Estimates for ideal, clean interfaces

[surrogate r²SCAN+rVV10] NdHg(111)/GaP(110) junction (remark: this method failed a lab check: work of separation): work of separation = 1.65 J/m²
[surrogate r²SCAN+rVV10] RuSi(100)/YPO4(110) junction: work of separation = 0.72 J/m²